{"formula": "B3EuRh", "sg": "I4mm, tetragonal", "xc": "ML-DFT-r2SCAN", "Young's modulus [GPa]": 261}